Within ML-r2SCAN+U, CdMnIn4O8 (F-43m) is found to have a mean electron effective mass of 0.222 m_e.
tetragonal Be4CN4 (I4/m) was studied in ML-r²SCAN, where its formation energy equals -0.81 eV/atom.